# Predictions of a model fitted to DFT for possibly hypothetical materials

When Ca10(PO4)6Se (P-3) is calculated with ML-r2SCAN meta-GGA, the hole DOS effective mass is 16 mₑ.

We ran ML-r2SCAN+rVV10 on Ba6N3Se (P21/m) and found that its density is 5.0 g/cm³.